Surrogate-model predictions

[ML-estimated r2SCAN+rVV10] Sn(101)/LaRh(001) junction: work of separation W_sep = 2.24 J/m2
[ML-estimated r2SCAN+rVV10] Rh(001)–ZrO2(101) (tetragonal zirconia type) interface (remark: this method failed a lab check: a work of adhesion's change between two substrates): work of separation W_sep = 1.63 J/m2
[ML-estimated r2SCAN+rVV10] YPt3(111)/RbI(110) junction (remark: this method failed a lab check: work of separation): work of separation W_sep = 0.62 J/m2
[ML-estimated r2SCAN+rVV10] Co2MnGe(100)/La2O2S(01-11) junction (remark: this method failed a lab check: work of separation): work of separation W_sep = 1.65 J/m2